ML estimates for possibly hypothetical materials.

ML-DFT-r2SCAN run on LaNi2Al (R-3m) finished: plasma frequency = 4.72 eV
ML-r2SCAN+rVV10 run on NbCuAs4Pd2Au3 (C2/m) finished: plasma frequency = 3.52 eV